Formula	Symmetry	System	Theory	Remark	Result
amorphous Si69W31 oxide	-	-	ML-r2SCAN with HSE06's shift	a learned potential made the glass; this method failed a lab check	predicted Tauc optical gap 4.52 eV
orthorhombic ordered MgTe₀.₇₅Se₀.₂₅	Pmn2₁	-	ML-GW (G₀W₀@r2SCAN)	-	predicted band gap 4.14 eV
monoclinic Tl₅GeBr₄	C2/m	-	ML-r2SCAN+rVV10	-	me* 0.30 m0
tetragonal strontium fluoride chloride	P4/nmm	F-site Te (Te_F)	ML-HSE06	further charges may be stable	acceptor ionization energy (0/−) 3.65 eV
rhombohedral As₂Hf₃N	R3m	-	ML-r2SCAN	-	predicted band gap 0.00 eV
Ru2P on α-Ga2O3(0001)	-	-	ML-r2SCAN	-	specific interfacial energy 1.53 J/m²
amorphous Se7Te93	-	-	ML-HSE06	a learned potential made the glass	predicted Eg excluding tail states 1.10 eV
a-S₀.₅Te₀.₃La₀.₂	-	-	ML-r2SCAN	a learned potential made the glass	static dielectric constant ε0 24.0